| compound | symmetry | method | hole mass [m_e] |
|---|---|---|---|
| GaCoO3 | Pnma | ML-r2SCAN+U | 4.5 |
| Ge17F18O | P-1 | ML-r2SCAN+rVV10 | 2.28 |